About these data: all values are estimated by a machine-learned model of the named method and are neither calculated nor measured. Some random noise has been added.

Density functional theory with surrogate r2SCAN puts the relaxed film-substrate work of separation for a film of Cu(001) on W2C(111) (ζ-Fe2N structure) with C impurities at 6.1e14 cm⁻² at the interface (remark: not checked against measurements) at about 2.2 J/m².
Surrogate r2SCAN | Y(0001) in contact with MgO(001) (rock salt structure) across an interface containing 1.56 ML of N (remark: not checked against measurements) | relaxed separation work | about 0.0 J/m2
For the pair binding energy for a complex of Sn occupying one Si site and Ru occupying one Si site at nearest-neighbour separation in SiGe, ordered as zinc blende (the real alloy is random) (remark: all defects neutral), the surrogate HSE06 value is 0.0 eV.
The interface segregation energy (lowest-energy interface site minus semiconductor bulk site) obtained with surrogate r2SCAN for an interstitial S atom at the junction of Ta2Si and Si(001) (remark: an idealized interface) is -2.8 eV.
Note that the surrogate r2SCAN best-site segregation energy (interface minus semiconductor interior) for the WGe2 (MoSi2 type)/Si(111) interface with the O_i defect (remark: an idealized interface) is -0.26 eV.
This section concerns the nearest-neighbour pair of Ti at an interstitial site and interstitial C in germanium (remark: all defects neutral), whose binding energy in surrogate HSE06 is 2.4 eV.
For reference, the surrogate HSE06 pairing energy (isolated neutral defects minus neutral pair, positive if bound) for the 1NN complex of the Zn_i defect with the S_i defect in cubic BN is 4.23 eV.
Next is interstitial Pd taken up by the Hf vacancy in monoclinic HfO2 (remark: all defects neutral), where surrogate HSE06 puts the defect-pair binding energy at 8.4 eV.
Modelling the Bi_Ti substitutional defect and substitutional Zr on the Ti site in adjacent positions in the tetragonal SrTiO3 lattice with surrogate HSE06, one finds that the binding energy (drop in energy from two distant neutral defects to one neutral pair) is 1.2 eV.
With surrogate HSE06, the pair dissociation energy (energy needed to split the neutral pair into isolated neutral defects) for an extra B atom on the monolayer and an extra W atom on the monolayer in adjacent positions in the monolayer WS2 lattice is 2.6 eV.
Result for the 1NN complex of Ru occupying one Ge site with the Br-on-Ge substitution in SiGe, ordered as zinc blende (the real alloy is random), surrogate HSE06 level, pairing energy (isolated neutral defects minus neutral pair, positive if bound): about 1.85 eV.
